Surrogate-model predictions

| compound | symmetry | system | theory | result |
|---|---|---|---|---|
| ZrSiO4 | I41/amd | Hf_Zr substitution next to Zr substituting for O | surrogate HSE06 | binding energy of the pair in charge state 0 0.49 eV |
| wurtzite ZnO | P63mc | Cl_i defect with a single P atom replacing Zn as its nearest neighbour | ML-predicted HSE06 | energy released by the reaction P_Zn(+3) + Cl_i(+1) → P_Zn–Cl_i(+4) -1.34 eV |